Pm-3m LuMg(111) on Fm-3m Au(111), fit 3
functional: ML-r2SCAN+rVV10
remark: this method failed a lab check
ideal work of separation: 3.77 J/m²